Values estimated by a neural network for real and hypothetical materials (not calculations)

[ML-r²SCAN+rVV10] monoclinic MoTe2(001)/hexagonal MoP(0001) stack, fit 4 (remark: this method failed a lab check): work of separation per unit area = 2.1 J/m²
[ML-r2SCAN] lithium uranium oxide (Li2UO3) in Cmmm: predicted band-gap energy = 0.6 eV
[an ML model of the study of a defect (r²SCAN+rVV10, against HSE06's band edges)] copper indium aluminum telluride (Cu2InAlTe4) in I-4, Au_{Cu} (remark: further charges may be stable): formation energy of the defect with the Fermi level at mid-gap, under growth conditions that favour it = 0.3 eV
[ML-r2SCAN] AlBi18CGa4La30 in P31m: ΔH_f = -1.0 eV/atom
[ML-r²SCAN+U] calcium manganese fluoride (CaMnF4) in I4/mcm: shear modulus G = 35 GPa
[ML-r2SCAN] rubidium zinc tin fluoride (RbZnSn3F9) in P-6c2, V_{Zn} (q = 0), Zn-rich: energy of formation = 5.6 eV
[ML-r2SCAN] gadolinium copper arsenide (GdCuAs2) in P4/nmm: unscreened plasma frequency = 5.1 eV
[ML-HSE06] BrCl3RbSb in P-1, V_{Cl} (remark: further charges may be stable): charge-state transition level (0/-) referenced to the VBM = 2.6 eV
[ML-HSE06] CaNiO2 in P31c, (11-20) surface, from the bulk band edges: E_vac − E_VBM = 4.9 eV
[ML-r2SCAN] Ni-Cu-Pd compound NiCu6Pd in C2/m: predicted band-gap energy = 0.0 eV
[ML-r²SCAN+rVV10] cadmium pyroniobate (Cd2Nb2O7) in Fd-3m: shear modulus G = 86 GPa
[ML-r2SCAN] chromium manganese nitride (CrMnN2) in Pmmn: shear modulus G = 140 GPa
[ML-r²SCAN+rVV10] Ni(001)/Mo2C(101) (remark: this method failed a lab check): interface separation energy = 4.3 J/m²
[ML-r2SCAN] erbium vanadium iridium antimonide (ErVIr2Sb2) in I-42d, temperature: 300: isotopically pure average lattice thermal conductivity at 300 K (r2SCAN, BTE) = 6 W/mK
[ML-r²SCAN+rVV10 with HSE06 band edges] cubic Th3P4(100) with a cubic MgRh2O4(110) overlayer: valence band offset ΔE_v (positive if lower in the substrate) = -1.3 eV
[ML-HSE06] amorphous Si–Y–Al–O–N (20 at.% Si, 9.7 at.% Y, 7.4 at.% Al, 57.2 at.% O and 5.7 at.% N) (remark: a learned potential made the glass): predicted band gap including tail states = 5.0 eV